## BaMgAl6Pt2 (R-3m)
ML-PBEsol with spin–orbit coupling results
electron-phonon resistivity at 300 K: 23.8 μΩ cm

## ScFe2In (Fm-3m)
ML-r2SCAN meta-GGA results
electron-phonon resistivity at 300 K: 38.4 μΩ cm

## Nb$_6$Co$_7$ (Pc)
ML-r2SCAN meta-GGA results
electron-phonon resistivity at 300 K: 148 μΩ cm

## K$_3$BaHf$_3$Ga$_3$Si$_{11}$ (Pmmm)
ML-GGA-PBEsol results
electron-phonon resistivity at 300 K: 35.8 μΩ cm

## Zr5CdNiB12 (P-6m2, hexagonal)
ML-r2SCAN meta-GGA results
electron-phonon resistivity at 300 K: 19.8 μΩ cm

## Hf2Ta2Nb5Ni5 (C2/m)
ML-r2SCAN meta-GGA results
electron-phonon resistivity at 300 K: 73 μΩ cm

## Zr$_4$Ta$_4$N$_{11}$ (C2/m)
ML-r2SCAN meta-GGA results
electron-phonon resistivity at 300 K: 106 μΩ cm

## Ta$_7$Ag$_9$ (I4/mmm)
ML-GGA-PBEsol results
electron-phonon resistivity at 300 K: 19.3 μΩ cm

## SmLu5Mn5Fe2Ag4 (Cmmm)
ML-r2SCAN meta-GGA results
electron-phonon resistivity at 300 K: 72 μΩ cm

## Ti$_5$Fe$_4$In (P4/mmm)
ML-r2SCAN meta-GGA results
electron-phonon resistivity at 300 K: 23.8 μΩ cm

## Ho5N6 (C2/m)
ML-GGA-PBEsol results
electron-phonon resistivity at 300 K: 78 μΩ cm

## La$_5$InGe$_2$ (P2/m)
ML-GGA-PBEsol results
electron-phonon resistivity at 300 K: 250 μΩ cm